At the ML-HSE level, RbBePO$_{4}$ [#33] shows a predicted E$_{g}$ (with SOC) of 7.07 eV.
At the ML-r²SCAN+rVV10 with HSE06 band edges level, Y$_{2}$WO$_{6}$ (110) [C2/c] covered by LaTe (100) (remark: this method failed a lab check) shows a Schottky barrier to the valence band of 3.84 eV.
At the ML-r²SCAN level, Sr$_{3}$Au$_{4}$Sn$_{2}$ [#12] shows a dip position in the reflection spectrum of 614 nm.
At the ML-r²SCAN level, Sr$_{3}$Bi$_{2}$Sn$_{4}$ [#12] shows a CIE 1976 lightness of 77.5.